crystal; symmetry; theory; result
orthorhombic BaCoO2; Pmc21, #26; ML-r2SCAN, averaged at 300 K, over all directions; avg. m_h* 7.0 m₀
ZrGe7H16S24; P21/c; ML-DFT (r2SCAN); m_h* 6.1 m₀
Ca3Mg3Sb2PdO13; P21/c; ML-DFT (r2SCAN); m_h* 4.4 m₀
trigonal Rb3YP2O8; P-3m1, #164; ML-DFT (r2SCAN); m_h* 6.3 m₀